Crystal	Symmetry	Functional	non-SOC r2SCAN band gap [eV]
rhombohedral Na3In(OH)6	R-3c	ML-r2SCAN	3.82
monoclinic Al2Hf2O5(OH)4	Cc	ML-r2SCAN	5.39
tetragonal Rb6Ca3Th2ZrF24	I-4m2	ML-r2SCAN	6.82
monoclinic ThZrP2Se6	C2/c	ML-r2SCAN	1.08
GaF3	Cmc21	ML-r2SCAN	5.97
tetragonal HgIn2Te4	P-42m	ML-r2SCAN	0.77
trigonal MgZr(AsO4)2	P-3	ML-r2SCAN	4.36
Al4Ge3O12	P2/m	ML-r2SCAN	3.74
monoclinic PtP2O7	C2/c	ML-r2SCAN	2.00
Ag2SrBr4	Pbam	ML-r2SCAN	2.47
AsH21C22BrN2O8	P-1	ML-r2SCAN	2.24
triclinic NaInNb3F9	P-1	ML-r2SCAN	1.53
tetragonal Ca2HBr2F	P-4m2	ML-r2SCAN	4.88
triclinic C2H5MgN3O5S	P-1	ML-r2SCAN	5.39
tetragonal MgAg2ZrF8	I-4	ML-r2SCAN	2.92
monoclinic Ca3AsN	P2_1/c	ML-r2SCAN	1.37
monoclinic C12H14N8Se2	C2/c	ML-r2SCAN	3.09
monoclinic Ca3Y2N4	C2/m	ML-r2SCAN	0.55
monoclinic La10H18Al2N2O12	C2	ML-r2SCAN	3.65
triclinic Sc4Zr3O12	P-1	ML-r2SCAN	4.61
monoclinic Ba2ScCl7	P2_1	ML-r2SCAN	4.01
orthorhombic Tl2UO2F4	Imm2	ML-r2SCAN	2.47
Rb3As(OH)6	R-3c	ML-r2SCAN	4.50
monoclinic CuMgAlTe3	P2_1	ML-r2SCAN	1.74